These calculated values have been blurred a little, so none is exact

At the approximate HSE06 level, Zn on Al's site next to interstitial Cu in α-Al2O3 in R-3c (remark: Zn_Al–Cu_i(+2) can rearrange into a lower defect; Zn_Al–Cu_i can rearrange into a lower defect) shows a charge-state transition level (2+/1+) referenced to the VBM of 0.99 eV.
According to approximate HSE06, a substitutional silicon impurity at the hafnium site paired with a substitutional aluminum impurity at the hafnium site in ferroelectric orthorhombic hafnium dioxide has an acceptor ionization energy (0/1-) of 1.03 eV.